The following values are all machine-learning estimates of the named functional's results, rather than calculations or measurements. Some random noise has been added.

We consider Ru on Si's site next to interstitial B in diamond cubic Si (Fd-3m), for which the ML-estimated HSE06 binding energy (positive if they attract) (between neutral defects) is about 2.5 eV.
For a system consisting of the Ni–P complex (Ni_Si–P_Si) in diamond cubic elemental silicon, the ML-estimated HSE06 binding energy (positive if they attract) (between neutral defects) is 1.37 eV.
For interstitial W bound to a vacancy decorated with one Be on adjacent substitutional sites in diamond-cubic Ge (Fd-3m) (remark: all defects neutral), we find the ML-estimated HSE06 interstitial trapping energy to be about 3.10 eV.
Method: ML-estimated HSE06; property: sequential binding energy (energy with which the preformed neutral cluster holds one further neutral interstitial); structure: a single Ni interstitial added to a vacancy with three Mg on neighbouring lattice sites in silicon-I; value: 1.2 eV.
At the ML-estimated HSE06 level, the association energy for neutral defects (isolated defects minus complex) for an Al–Cu defect pair (Al_Si–Cu_Si) in Si is 0.9 eV.
Here the binding energy E<sub>b</sub> (energy cost of separating the pair) for neutral pair from neutral constituents for a Ge vacancy neighboring a Nb-for-Ge substitution (V<sub>Ge</sub>–Nb<sub>Ge</sub>) in zinc blende SiGe (ordered alloy structure) is given by ML-estimated HSE06 as 2.31 eV.
With ML-estimated HSE06, the binding energy (positive if they attract) (between neutral defects) for the B_i–Na_Si complex in elemental silicon-I is about 5.0 eV.
The ML-estimated HSE06 number for the cluster binding energy (isolated neutral vacancy and dopants minus the neutral cluster) of a single Sn3AlV defect in Si (silicon) is 3.8 eV.
